These calculated values have been blurred a little, so none is exact.

The approximate HSE06 value of the Ec − ε(1-/0) for Be on Al's site next to a vacancy of N in wurtzite AlN (P63mc) is 0.6 eV.
Property: Schottky barrier height for holes; system: the interface between Os and BAs(110) (remark: this method failed a lab check: a barrier's change between two contacts on one III–V crystal; this method failed a lab check: a barrier's change between two nitrides or other such compounds on Si or Ge); approximate r2SCAN with HSE06 band edges value: about 0.40 eV.
With the approximate PBE0 functional, the binding energy (energy cost of separating the pair) for (Sn_In–F_i)[0] formed from Sn_In[1+] + F_i[1-] for Sn on In's site next to interstitial F in InGaZnO4 (P2/m, an ordered alloy) (remark: Sn_In–F_i(0) is lower with its parts further apart; Sn_In–F_i can rearrange into a lower defect; F_i can rearrange into a lower defect) works out to 0.09 eV.
According to approximate HSE06 with spin–orbit coupling, the conduction band offset ΔEc (positive if lower in Al0.5Ga0.5P) for an Al0.5Ga0.5P/Al0.5625Ga0.4375As0.3125P0.6875 heterostructure on GaP(001) equals about 0.01 eV.
When Pb incorporated on Ge or Si sites at the boundary between the Si0.75Ge0.25 layer and the underlying Si(110) (1.19×10¹⁴ per cm²) (remark: the alloy is an ordered stand-in) is treated with approximate HSE06, the relative energy when substituting for Si in the first Si atomic layer (main interface site = 0) is -0.03 eV.
The approximate HSE06 value of the energy barrier for migration within the (0 0 1) plane for interstitial B (B_i) diffusion in tetragonal OSn (charge state +1) (remark: r2SCAN's barrier changed by +0.57 eV from the smaller supercell to the larger, so it may not be converged in the cell's size) is about 0.79 eV.
